LiZnN(110) covered by SnO2(100) | ML-r2SCAN+rVV10 (remark: this method failed a lab check) | ideal work of separation (W_sep) 1.40 J m-2
hexagonal CdSe(11-20) covered by AuZn(100) | ML-r2SCAN+rVV10 (remark: this method failed a lab check) | ideal work of separation (W_sep) 1.04 J m-2
GeF2(100) covered by GeAsSe(001) | ML-r2SCAN+rVV10 (remark: this method failed a lab check) | ideal work of separation (W_sep) 0.20 J m-2
Sb2Te2Se(0001) covered by CeO2(110) | ML-r2SCAN+rVV10 (remark: this method failed a lab check) | ideal work of separation (W_sep) 0.37 J m-2
Sr4As2O(001) covered by Ta(100) | ML-r2SCAN+rVV10 (remark: this method failed a lab check) | ideal work of separation (W_sep) 1.28 J m-2
P21/c Ca3WO6(001) on Fm-3m BaTe(100) | ML-r2SCAN+rVV10 (remark: this method failed a lab check) | ideal work of separation (W_sep) 0.80 J m-2
Mg2Si(110) covered by Hf2Ge(101) | ML-r2SCAN+rVV10 (remark: this method failed a lab check) | ideal work of separation (W_sep) 2.09 J m-2
Bi2Se3(0001) covered by Ni2Si(001) | ML-r2SCAN+rVV10 (remark: this method failed a lab check) | ideal work of separation (W_sep) 1.16 J m-2
Pb(110) covered by BeO(10-10) | ML-r2SCAN+rVV10 (remark: this method failed a lab check) | ideal work of separation (W_sep) 0.49 J m-2
BaSnF6(11-20) covered by Sb2Te2Se(0001) | ML-r2SCAN+rVV10 (remark: this method failed a lab check) | ideal work of separation (W_sep) 0.19 J m-2
La2O2Te(102) covered by AlP(100) | ML-r2SCAN+rVV10 (remark: this method failed a lab check) | ideal work of separation (W_sep) 1.25 J m-2
BaNb2O6(021) covered by HfN(100) | ML-r2SCAN+rVV10 (remark: this method failed a lab check) | ideal work of separation (W_sep) 1.54 J m-2
Pm-3m Ca3SnO(100) on P212121 As2O5(100) | ML-r2SCAN+rVV10 (remark: this method failed a lab check) | ideal work of separation (W_sep) 3.42 J m-2
MgO(100) covered by PbO(100) | ML-r2SCAN+rVV10 (remark: this method failed a lab check) | ideal work of separation (W_sep) 0.37 J m-2
AgYTe2(001) covered by CaO2(001) | ML-r2SCAN+rVV10 (remark: this method failed a lab check) | ideal work of separation (W_sep) 0.67 J m-2
Hf(10-10) covered by MoN(10-10) | ML-r2SCAN+rVV10 (remark: this method failed a lab check) | ideal work of separation (W_sep) 4.83 J m-2
t-ZrO2(001) covered by SiC(110) [F-43m], lattice match 4 | ML-r2SCAN+rVV10 (remark: this method failed a lab check) | ideal work of separation (W_sep) 2.57 J m-2
GaAs(111)B covered by ThOSe(001), lattice match 2 | ML-r2SCAN+rVV10 (remark: this method failed a lab check) | ideal work of separation (W_sep) 0.69 J m-2
BiCuS2(001) covered by NaCl(110) | ML-r2SCAN+rVV10 (remark: this method failed a lab check) | ideal work of separation (W_sep) 0.36 J m-2
AlN(0001)A covered by Ru2Si(001) | ML-r2SCAN+rVV10 (remark: this method failed a lab check) | ideal work of separation (W_sep) 3.30 J m-2
RuAs2(010) covered by Si2CN4(100) | ML-r2SCAN+rVV10 (remark: this method failed a lab check) | ideal work of separation (W_sep) 0.91 J m-2
KMgH3(100) covered by WSi2(001) | ML-r2SCAN+rVV10 (remark: this method failed a lab check) | ideal work of separation (W_sep) 0.87 J m-2
ZrSiO4(100) covered by Nb2Se(100) | ML-r2SCAN+rVV10 (remark: this method failed a lab check) | ideal work of separation (W_sep) 0.89 J m-2
Pm-3m Mg3NF3(100) on Pnma LaYO3(100) | ML-r2SCAN+rVV10 (remark: this method failed a lab check) | ideal work of separation (W_sep) 1.13 J m-2